A fitted model's guesses for known or invented materials

[ML-r2SCAN with spin–orbit coupling] Si₁₅H₁₈Cd₂O₃ in #2: conduction band spin splitting parameter αc = 0.0000 eV Å
[ML-r2SCAN meta-GGA] Ga₂Pd₈Cd in #12: ρλ product along the best axis = 12.3 ×10⁻¹⁶ Ω m²
[ML-r2SCAN+rVV10] C2H13B11LiClO in C2/m: E_CB2 − E_CB1 = 0.08 eV
[ML-r2SCAN+rVV10] Bi₂La₂Ba₂Sb in #62: ε2^inter(5 eV) = 7.46
[ML-r2SCAN meta-GGA] ZrCoNiP2 in I-4m2: second-order elastic constant C66 = 96.9 GPa
[ML-r2SCAN+U] Pd₂Fe₂Se₇ in #227: largest frequency gap in the phonon band structure = 5 1/cm
[ML-r2SCAN meta-GGA] BaSc2P4S8 in P3: polaron binding energy E_pol (electron) = 69 meV
[ML-r2SCAN+U] BiCoAgF₆ in #149, at 300 K: percent of lattice heat conduction due to interband phonon tunneling = 28.9